Estimated by a model fitted to DFT

Calculations on a complex of nitrogen substituting for oxygen and tin substituting for hafnium (NO–SnHf) in m-HfO₂ with ML-estimated HSE06 hybrid DFT (remark: shallow levels aren't counted) yield a (3+/2+) charge transition level above the VBM of 1.4 eV. Calculations on migration of the nitrogen interstitial in 3C-SiC (q = +2) with ML-HSE06 hybrid DFT yield a migration barrier of 2.56 eV. Calculations on a complex of boron substituting for indium and oxygen substituting for phosphorus (BIn–OP) in zinc-blende InP with estimated HSE06 hybrid DFT yield a binding energy of the complex ((B_In-O_P)′ formed from B_In× + O_P× + e⁻, > 0 is attractive) of 0.42 eV. Calculations on a complex of gallium substituting for zirconium and tin substituting for zirconium (GaZr–SnZr) in baddeleyite (ZrO₂) with estimated HSE06 hybrid DFT yield a binding energy of the complex ((Ga_Zr-Sn_Zr)′ formed from Ga_Zr′ + Sn_Zr×, > 0 is attractive) of 0.17 eV. Calculations on interstitial Co next to interstitial Li in diamond cubic Si (Fd-3m) with ML-estimated HSE06 hybrid DFT yield a binding energy of the complex ((Coᵢ-Liᵢ)• formed from Coᵢ× + Liᵢ•, > 0 is attractive) of 0.13 eV. Calculations on vacancy-assisted diffusion of substitutional rhenium on zinc sites in zinc-blende ZnS (q = -1) with ML-HSE06 hybrid DFT yield a migration barrier of 2.04 eV. Calculations on Cl on As's site next to Mo on Ga's site in zinc-blende GaAs (F-43m) with ML-predicted HSE06 hybrid DFT yield a binding energy of the complex ((Cl_As-Mo_Ga)′ formed from Cl_As× + Mo_Ga′, > 0 is attractive) of 0.98 eV. Calculations on Ge on Zr's site next to Te on O's site in HfZrO4 (Pc) (an ordered alloy) with surrogate HSE06 hybrid DFT yield a binding energy of the complex (neutral pair from neutral constituents, > 0 is attractive) of 1.41 eV.